# Machine-learning estimates

- Nb4PdRuS10 [P4/mmm, #123]: ML-r2SCAN (remark: without LO-TO splitting) top optical phonon 421 cm⁻¹